Machine-learning estimates for known or invented materials

[ML-r²SCAN] Y2SnGe2SbPt2 (#12): bulk modulus K = 100 GPa
[ML-r²SCAN+rVV10] CuY3Se2 (#71): bulk modulus K = 76 GPa
[ML-r²SCAN+U] Mg12Y3NdO16 (#2): bulk modulus K = 137 GPa
[ML-r²SCAN+rVV10] TiK2O2Te (#63): bulk modulus K = 36.7 GPa